About these data: all values are estimated by a machine-learned model of the named method and are neither calculated nor measured. Some random noise has been added.

Within the ML-predicted r²SCAN approximation, the interface segregation energy (lowest-energy interface site minus semiconductor bulk site) for one Mg atom in place of a host Si atom at the Si(110) face beneath a layer of Nb3Pt (remark: an idealized interface) takes the value -2.7 eV.
Checked the ML-predicted r²SCAN energy of segregation (dopant at the optimal interface site minus dopant in the semiconductor) for an extra vanadium atom between lattice sites at an interface site in the PtSn4/Si(110) stack (remark: an idealized interface) and got -1.4 eV.
The segregation energy per atom (most stable interface position minus a position inside the semiconductor) that ML-predicted r²SCAN assigns to Be occupying one Si site at the Sb/Si(111) interface (remark: an idealized interface) is -1.5 eV.
In this work, the segregation energy (energy change on moving the dopant from inside the semiconductor to its most stable interface site) for the Sb_Si substitutional defect at the interface between YC2 and Si(110) (remark: an idealized interface) at the ML-predicted r²SCAN level is -1.4 eV.
Modelling Se substituting for Ge at the Ge(100) face beneath a layer of ErSi (remark: an idealized interface) with ML-predicted r²SCAN, one finds that the segregation energy is -2.73 eV.
The short answer is that the ML-predicted r²SCAN segregation energy (negative when the best interface site is more stable than a site inside the semiconductor) for a single N atom replacing Si where a-Ba0.8La0.2O1.1 meets Si(100) (remark: an idealized interface; a learned potential made the glass) is -2.5 eV.
For a system consisting of the Ti3Cu4/SiGe(100) interface with P occupying one Si site (remark: an idealized interface), the ML-predicted r²SCAN dopant segregation energy (best interface site relative to the semiconductor interior, negative if the interface is preferred) is about -1.8 eV.
If you need the interface segregation energy (lowest-energy interface site minus semiconductor bulk site) for substitutional Se on the Si site at the plane of contact between a-Si0.7Ge0.3O2 and Si(100) (remark: an idealized interface; a learned potential made the glass), ML-predicted r²SCAN gives about -1.7 eV.
Result for the vanadium interstitial at an interface site in the VGe2 (CrSi2 type)/Si(110) stack (remark: an idealized interface), ML-predicted r²SCAN level, segregation energy per dopant atom: -2.60 eV.
Based on ML-predicted r²SCAN, the interfacial segregation energy for one Co atom in an interstitial position at the SiGe(100) face beneath a layer of NbSi2 (remark: an idealized interface) is estimated at -3.17 eV.
Result for Pt at an interstitial site placed at the Os (hcp)-on-Si(110) interface (remark: an idealized interface), ML-predicted r²SCAN level, segregation energy per dopant atom: -2.15 eV.
Next is the LaS (relaxed from COD 1539531)/Ge(100) interface with S substituting for Ge (remark: an idealized interface), where ML-predicted r²SCAN puts the segregation energy per dopant atom at -2.27 eV.
In the ML-predicted r²SCAN description of the a-Ta0.6Si0.4O2.3/Si(100) interface with Ti at an interstitial site (remark: an idealized interface; a learned potential made the glass), the segregation energy (negative when the best interface site is more stable than a site inside the semiconductor) is -1.24 eV.
